formula	symmetry	method	result
Au2CuV	Cm	ML-r2SCAN meta-GGA	imaginary part of the dielectric constant due to interband transitions at 3 eV 14.8
CaYSc8Au10	Pmma	ML-r2SCAN meta-GGA	imaginary part of the dielectric constant due to interband transitions at 0.75 eV 34.1
LiP4N7	C2/c	ML-r2SCAN meta-GGA	polaron-renormalized hole effective mass 4.0 m0
C13H10Cl2N2PtS	P-1	ML-r2SCAN+rVV10 shifted to the HSE06 gap	photovoltaic efficiency limit of a 0.5 μm film from direct optical transitions 10.5 %